Machine-learning estimates, not calculations

## zircon-type HfSiO₄, arsenic hopping between interstitial positions, q = +5
estimated r²SCAN results
migration barrier: 1.52 eV

## ceria (CeO₂), complex of a nickel substitutional on cerium and a tin substitutional on cerium
ML-estimated HSE results
association energy (Ni_{Ce} (q = -2) + Sn_{Ce} (q = -1) -> (Ni_{Ce}–Sn_{Ce}) (q = -3), energy released on pairing): 0.15 eV

## zinc-blende GaAs, iron hopping between interstitial positions, q = +3
ML-predicted r²SCAN results
migration barrier: 0.84 eV

## 2H-WSe₂ in P6₃/mmc, hexagonal, complex of a lutetium substitutional on tungsten and a tungsten vacancy
surrogate HSE results
remark: shallow levels aren't counted
double acceptor level (-1/-2) above Ev: 0.82 eV

## ZB InP, complex of a cadmium substitutional on indium and a copper substitutional on indium
estimated HSE results
association energy (neutral pair from neutral constituents, energy released on pairing): 0.34 eV

## rutile (TiO₂), complex of an arsenic substitutional on oxygen and a fluorine substitutional on oxygen
ML-estimated HSE results
remark: shallow levels aren't counted
transition level (+4/+2) above Ev: 1.78 eV

## bulk 2H-MoS₂, yttrium hopping between interstitial positions, q = +3
ML-HSE results
migration barrier: 1.51 eV

## C in Fd-3m, interstitial H next to interstitial Li
ML-estimated HSE results
association energy (Hᵢ (q = -1) + Liᵢ (q = +1) -> (Hᵢ–Liᵢ) (q = 0), energy released on pairing): 3.09 eV